Estimates only: a machine-learned model predicted what each named method would give, and no value below is a calculation or measurement. Some random noise has been added.

Density functional theory with ML-r2SCAN puts the segregation energy (minimum dopant energy over interface sites minus its energy within the semiconductor) for As occupying one Si site at the plane of contact between Er5Si3 and Si(111) (remark: an idealized interface) at about -1.3 eV.
For reference, the ML-r2SCAN minimum segregation energy (interface minus semiconductor interior, at the most favourable site) for substitutional Sb sitting between the Pd2Ge film and the SiGe(001) surface (remark: an idealized interface) is -1.3 eV.
Based on ML-r2SCAN, the dopant segregation energy (best interface site relative to the semiconductor interior, negative if the interface is preferred) for an extra Nb atom between lattice sites at the interface between Pb and Si(110) (remark: an idealized interface) is estimated at -1.7 eV.
Q: What is the ML-r2SCAN segregation energy (minimum dopant energy over interface sites minus its energy within the semiconductor) for As on the Ge sublattice in the interfacial region of Ca5Ge3/Ge(001) (remark: an idealized interface)? A: about -1.5 eV.
Note on a single Zr interstitial at the interface of Zr5Ge3 (Mn5Si3 type) on Si(110) (remark: an idealized interface): segregation energy (minimum dopant energy over interface sites minus its energy within the semiconductor) with ML-r2SCAN is -3.0 eV.
Density functional theory with ML-r2SCAN puts the segregation energy (best interface site versus semiconductor bulk, negative values favour pile-up) for a single Au interstitial at the plane of contact between amorphous Al0.6Hf0.4O1.7 and SiGe(001) (remark: an idealized interface; a learned potential made the glass) at -1.80 eV.
Evaluating the interface segregation energy (referenced to the dopant inside the semiconductor, negative if the best interface site attracts it) for substitutional S at the LaS/Ge(001) interface (remark: an idealized interface) with ML-r2SCAN gives about -1.90 eV.
At the ML-r2SCAN level, the best-site segregation energy for Mo at an interstitial site at the plane of contact between ZrSi2 and SiGe(110) (remark: an idealized interface) is -2.1 eV.
Entry for the Co_i defect at the interface of Os on Ge(111) (remark: an idealized interface): ML-r2SCAN interfacial dopant segregation energy = -1.8 eV.
